# Approximate values from a learned model for real and hypothetical materials

Q: What does ML-DFT-HSE06 give for lanthanum silver indium sulfide (La2AgInS5) in Cmc2_1?
A: The electronic permittivity is 7.10.

Q: What does ML-r2SCAN and r2SCAN+rVV10 give for Rb2PdTe2 in Immm?
A: The electronic permittivity is 6.72.